# Machine-learning estimates for real and hypothetical materials

Task: estimate the ML-r²SCAN result for the (N_O + O_N) defect complex in Sr$_{4}$As$_{6}$ON$_{12}$ (space group I$\bar{4}$3m, no. 217) (charge: 0).
Answer: formation energy of a close antisite pair 1.97 eV

Task: estimate the ML-r2SCAN+rVV10 with HSE06 band edges result for the Co$_{2}$Si (001)/K$_{2}$Se (111) contact (remark: this method failed a lab check).
Answer: Schottky barrier height for electrons 0.72 eV

Task: estimate the ML-r2SCAN+rVV10 result for K2CN2 (space group C2/m).
Answer: E$_{f}$ -0.61 eV/atom

Task: estimate the ML-r²SCAN result for ScNb$_{3}$Fe$_{8}$Si$_{8}$Mo$_{16}$ (space group Fm$\bar{3}$m, no. 225).
Answer: estimated bandgap 0.00 eV